Read every value below as a machine-learned estimate of what the stated method would give, not as a calculation or measurement. Some random noise has been added.

When the first-neighbour pair formed by the N-on-Ge substitution and substitutional Ru on the Ge site in SiGe, ordered as zinc blende (the real alloy is random) is treated with ML-predicted HSE06, the neutral-pair binding energy is about 1.36 eV.
In ML-predicted HSE06, the attachment energy (one extra neutral interstitial joining a neutral cluster, positive if bound) associated with the Cu interstitial held at a single In2V defect in Si is 2.11 eV.
For the binding energy (separated minus paired, all defects neutral) for the nearest-neighbour configuration of Li substituting for Si and substitutional Sn on the Ge site in SiGe, ordered as zinc blende (the real alloy is random), the ML-predicted HSE06 value is about 0.5 eV.
Note that the ML-predicted HSE06 defect-pair binding energy (all species neutral, positive for attraction) for a defect pair in Ge (Fd-3m) with the S-on-Ge substitution next to one Na atom in place of a host Ge atom is 3.0 eV.
Turning to a monovacancy with two Se substituted in its first shell in silicon, the ML-predicted HSE06 vacancy-dopant cluster binding energy (amount by which the neutral cluster lies below all its isolated neutral parts) amounts to about 5.2 eV.
In this work, the association energy (energy released on pairing, with all species neutral) for SiGe, ordered as zinc blende (the real alloy is random) with the Fe interstitial sitting right next to an interstitial Al atom at the ML-predicted HSE06 level is 1.3 eV.
